| Compound | Space group | System | Method | Remark | Result |
|---|---|---|---|---|---|
| Li$_2$SrRuSi | P4/nmm, tetragonal | - | ML-r2SCAN | - | shear modulus of elasticity 18.4 GPa |
| amorphous Se57La21Ta13Ti9 oxide | - | - | ML-r2SCAN | a learned potential made the glass | formation energy E$_f$ -2.26 eV per atom |
| InGaAs (In fraction 0.25)/In$_{0.125}$Al$_{0.3125}$Ga$_{0.5625}$As$_{0.5625}$Sb$_{0.4375}$ heterojunction, coherently strained to (001)-oriented In$_{0.3125}$Ga$_{0.6875}$Sb | - | - | ML-HSE06 + SOC | this method failed a lab check | conduction band offset ΔE$_c$ (positive if lower in In$_{0.25}$Ga$_{0.75}$As) 0.62 eV |
| B2 ThTe(110)/orthorhombic Sr$_3$Sn$_2$O$_7$(001), fit 2 | - | - | ML-r2SCAN+rVV10 with HSE06 band edges | this method failed a lab check | E$_c$ − E$_F$ at the interface -0.04 eV |
| Sr$_3$MgPt$_8$ | C2/m, monoclinic | - | ML-HSE06 | - | predicted bandgap energy 0.00 eV |
| NiCo$_2$Si$_3$(021) surface | Cmmm, orthorhombic | - | ML-r2SCAN | - | E$_{surf}$ 1.47 J/m^2 |
| Mg$_{29.9}$Al$_{16.1}$O$_{54}$ glass | - | - | ML-r2SCAN with HSE06's shift | a learned potential made the glass; this method failed a lab check | predicted Tauc gap 4.56 eV |
| Mn$_5$Cu$_3$Ge$_3$B | P2/m, monoclinic | single Cu ↔ Ge site swap, charge: 0 | ML-r2SCAN | - | energy cost of swapping two nearby atoms 0.59 eV |
| Ni$_4$ZnGa$_3$ | Im$\bar{3}$m, cubic | - | ML-r2SCAN | - | shear modulus of elasticity 50 GPa |
| ordered AgTa$_{0.75}$Nb$_{0.25}$O$_3$ | R3, rhombohedral | migration of the silver interstitial, ion charge: 1, path: the easiest | ML-r2SCAN on a learned potential's paths | - | activation energy for migration 0.37 eV |
| Si$_{18.5}$Al$_{10.9}$Y$_{6.9}$O$_{63.7}$ glass | - | - | ML-r2SCAN | a learned potential made the glass | predicted E$_g$ including tail states 4.62 eV |
| Al3Sc(111) on IrO2(100) (rutile structure) | - | - | ML-r2SCAN+rVV10 | this method failed a lab check | work of separation 4.83 J/m^2 |
| InGeF5 | Immm | S on F's site, in the growth that favours it most | ML-r2SCAN+rVV10 with HSE06 band edges | further charges may be stable | formation energy for E$_F$ in the middle of the band gap 1.44 eV |
| ScGe on GaAs(110) | - | - | ML-r2SCAN with HSE06 band edges | this method failed a lab check | E$_c$ − E$_F$ at the interface 0.47 eV |
| Ca4SrO5 | I4/m | F on O's site, in the growth that favours it most | ML-r2SCAN with HSE06 band edges | further charges may be stable | formation energy for E$_F$ in the middle of the band gap -1.02 eV |
| MoMnRh$_6$ | P4/mmm, tetragonal | - | ML-r2SCAN | - | predicted bandgap energy 0.00 eV |
| cubic LaNi$_2$(100)/hexagonal PtSn(10$\bar{1}$0) | - | - | ML-r2SCAN+rVV10 | this method failed a lab check | work of separation 2.57 J/m^2 |
| PtSe | P4$_2$/mmc, tetragonal | - | ML-r2SCAN | - | electronic contribution to the dielectric constant from r2SCAN 14.0 |
| CaLa$_2$O$_4$ | Pnma, orthorhombic | - | ML-r2SCAN+U and HSE06 | - | ε(0) 29.6 |
| HgV$_2$O$_6$(010) surface | Cmce, orthorhombic | - | ML-r2SCAN | - | E$_{vac}$ − E$_{VBM}$ 8.21 eV |
| AlGaN (Al fraction 0.625)/InGaN (In fraction 0.3125) heterojunction, coherently strained to (0001)-oriented AlN | - | - | ML-HSE06 + SOC | this method failed a lab check | conduction band offset ΔE$_c$ (positive if lower in Al$_{0.625}$Ga$_{0.375}$N) -1.58 eV |
| gallium-silicon-selenium-sulfur glass (7 at.% Ga, 7 at.% Si, 73 at.% Se and 13 at.% S) | - | - | ML-HSE06 | a learned potential made the glass | predicted E$_g$ excluding tail states 2.14 eV |
| Ca$_3$SeO$_6$ | P2$_1$/c, monoclinic | antisite selenium on the calcium sublattice, at the chemical potential limit most favorable to the defect | ML-r2SCAN with HSE06 band edges | further charges may be stable | formation energy for E$_F$ in the middle of the band gap 2.31 eV |
| Li2PbSiS4 | P-1 | - | ML-HSE06 | - | E$_{form}$ -1.04 eV per atom |